At the ML-HSE06 level, BaYAuTe3 (No. 11) shows a predicted band-gap energy of 0.85 eV.

At the ML-G0W0 with spin-orbit coupling level, SrLaLiSe3 (Cmcm) shows a predicted band-gap energy of 3.12 eV.

According to ML-HSE06, MgPdPtAu (No. 47) has a predicted band-gap energy of 0.00 eV.

According to ML-HSE06, La4In2O9 (No. 14) has a predicted band-gap energy of 4.15 eV.

At the ML-HSE06 level, Lu2MgSnO6 (No. 14) shows a predicted band-gap energy of 5.67 eV.

According to an ML model of an optimally tuned hybrid with spin-orbit coupling, Mg2SeO (No. 115) has a predicted band-gap energy of 4.30 eV.

According to ML-HSE06, C14H14IN3O2 (No. 2) has a predicted band-gap energy of 3.35 eV.

At the ML model of an optimally tuned hybrid with spin-orbit coupling level, ordered CsRbTe0.5Se0.5 (No. 99) shows a predicted band-gap energy of 3.70 eV.

At the ML-HSE06 level, C15H13BrCl2N2O3 (No. 2) shows a predicted band-gap energy of 3.61 eV.

At the ML-HSE06 level, Ba3ZnAl5O10(PO4) (No. 31) shows a predicted band-gap energy of 5.78 eV.

According to ML-HSE06, Y3MgB4P3O19 (No. 2) has a predicted band-gap energy of 7.66 eV.

At the ML-HSE06 level, Na2ZnCl4 (sodium tetrachlorozincate) (No. 62) shows a predicted band-gap energy of 6.10 eV.

According to ML-HSE06, Cs2NaCrBr6 (No. 164) has a predicted band-gap energy of 3.19 eV.

According to ML-HSE06, KYSiS4 (No. 4) has a predicted band-gap energy of 3.83 eV.

According to ML-HSE06, EuBrF (europium fluorobromide) (No. 129) has a predicted band-gap energy of 3.38 eV.

At the ML-HSE06 level, KSc(NH2)4 (Cc) shows a predicted band-gap energy of 4.68 eV.